Output of a DFT surrogate for possibly hypothetical materials (not first-principles results).

crystal & symmetry & system & theory & result \\
\hline
ZrReN$_2$ & Pnma, no. 62 & (101) face & ML-RPBE & DFT (RPBE) adsorption energy for H* -0.85 eV \\
Ta$_2$Ti$_3$Ir$_4$ & C2/m, no. 12 & (31$\bar{2}$) face & ML-BEEF-vdW, on RPBE's structures & CO adsorption energy (BEEF-vdW) -2.11 eV \\
LaSc$_2$In$_3$O$_9$ & P6$_3$, no. 173 & (11$\bar{2}$0) face & ML-RPBE & DFT (RPBE) adsorption energy for H* -0.20 eV \\
Ir$_3$Pt$_4$ & Immm, no. 71 & (017) face & ML-RPBE & DFT-RPBE CO adsorption energy -1.79 eV \\
WPd4 & I4/m & (121) surface & ML-DFT-r2SCAN & r2SCAN-calculated adsorption energy E$_{ads}$ for H$_2$O -0.77 eV \\
Re$_3$Ge$_7$ & Cmcm, no. 63 & (021) face & ML-RPBE & DFT (RPBE) adsorption energy for C* 2.62 eV \\
Rh3Si & P63/mmc & (0001) surface & ML-RPBE & DFT (RPBE) adsorption energy for O* 0.53 eV \\
Ge4Se3S & R3m & (11-20) surface & an ML model of the study of adsorption in HSE06 (starting from r2SCAN+rVV10's structures) & HSE06-calculated oxygen adsorption energy ΔE_O 1.13 eV \\
LuMnGe & Pnma & (101) surface & ML-RPBE & DFT (RPBE) adsorption energy for H* -0.92 eV \\
Fe$_3$Sn$_4$ & C2/m, no. 12 & (40$\bar{3}$) face & ML-DFT-r2SCAN & ΔE_C* (r2SCAN) 2.83 eV \\
ZnMoAsP & Pmn2$_1$, no. 31 & (010) face & ML-RPBE & DFT (RPBE) adsorption energy for O* 0.28 eV \\
ordered BiTe$_{0.5}$Se$_{2.5}$ & Cmcm, no. 63 & (010) face & ML-RPBE & DFT (RPBE) adsorption energy for N* 2.18 eV \\
CdNiP$_2$O$_7$ & C2, no. 5 & (110) face & an ML model of the study of adsorption in HSE06 (starting from r2SCAN's structures) & ΔE$_{ads}$(CO) at the HSE06 level -0.45 eV \\
In3CS2 & Immm & (011) surface & an ML model of the study of adsorption in HSE06 (starting from r2SCAN's structures) & HSE06-calculated sulfur adsorption energy ΔE_S -0.37 eV \\
Ti$_3$Br & P$\bar{3}$m1, no. 164 & (0001) face & ML-RPBE & DFT (RPBE) adsorption energy for O* -1.44 eV \\
MgAu$_{14}$In & P4/mmm, no. 123 & (102) face & ML-RPBE & DFT (RPBE) adsorption energy for H* 0.19 eV \\
Pd$_6$AuIn$_8$ & R$\bar{3}$, no. 148 & (11$\bar{2}$0) face & ML-BEEF-vdW, on RPBE's structures & E$_{ads}$(H) from BEEF-vdW 0.11 eV \\
TiCo4Si2 & P42/mnm & (100) surface & ML-BEEF-vdW, on RPBE's structures & E$_{ads}$(H) from BEEF-vdW -0.59 eV \\
MgTi3Rh4 & R-3m & (10-11) surface & an ML model of the study of adsorption in HSE06 (starting from r2SCAN's structures) & HSE06-calculated oxygen adsorption energy ΔE_O -1.95 eV \\
TiCu$_5$ & F$\bar{4}$3m, no. 216 & (111) face & ML-RPBE & DFT-RPBE OOH adsorption energy 2.60 eV \\
Zr$_5$CN$_4$ & R$\bar{3}$m, no. 166 & (10$\bar{1}$10) face & ML-DFT-r2SCAN & ΔE_F* (r2SCAN) -2.37 eV \\
La$_3$AgF$_{10}$ & Fm$\bar{3}$m, no. 225 & (100) face & an ML model of the study of adsorption in HSE06+D4 (starting from r2SCAN's structures) & ΔE$_{ads}$(CO) at the HSE06-D4 level -0.65 eV \\
Zr3Zn10Ga9C14N4 & Cmmm & (201) surface & an ML model of the study of adsorption in HSE06 (starting from r2SCAN's structures) & ΔE$_{ads}$(OH) at the HSE06 level -0.86 eV \\
Ba$_6$Ca$_2$Co$_8$IBr$_3$ & C2/m, no. 12 & (310) face & ML-RPBE & DFT (RPBE) adsorption energy for S* -2.32 eV \\
platinum dialuminide & Fm$\bar{3}$m, no. 225 & (110) face & an ML model of the study of adsorption in HSE06 (starting from r2SCAN's structures) & HSE06-calculated hydrogen adsorption energy ΔE_H -0.42 eV \\
MgPtSb & F-43m & (110) surface & ML-DFT-r2SCAN & ΔE_F* (r2SCAN) -1.41 eV \\
MoPd$_5$Cu$_4$ & P4/mmm, no. 123 & (100) face & an ML model of the study of adsorption in HSE06 (starting from r2SCAN+rVV10's structures) & HSE06-calculated hydrogen adsorption energy ΔE_H -0.69 eV \\
Ca$_4$V$_4$BiSb$_3$O$_{20}$ & Pbca, no. 61 & (110) face & an ML model of the study of adsorption in HSE06+D4 (starting from r2SCAN's structures) & ΔE$_{ads}$(CO) at the HSE06-D4 level -0.48 eV \\
Y2Al3Si & R-3m & (11-23) surface & ML-DFT-r2SCAN & r2SCAN-calculated adsorption energy E$_{ads}$ for CO -1.59 eV \\
Ti$_6$N$_5$ & C2/m, no. 12 & (10$\bar{1}$) face & an ML model of the study of adsorption in HSE06 (starting from r2SCAN's structures) & HSE06-calculated nitrogen adsorption energy ΔE_N -2.57 eV \\
TiPt$_7$ & I4/mmm, no. 139 & (101) face & ML-DFT-r2SCAN & r2SCAN-calculated adsorption energy E$_{ads}$ for H$_2$O -0.91 eV \\
SrBa3SnGe & R-3m & (0001) surface & an ML model of the study of adsorption in HSE06 (starting from r2SCAN's structures) & HSE06-calculated oxygen adsorption energy ΔE_O -0.73 eV \\